Estimated by a model fitted to DFT

beryllium oxide (space group #186), diffusion of Be-site Na via Be vacancies, wurtzite, triply negative by ML-hybrid DFT (HSE06) => migration barrier 2.21 eV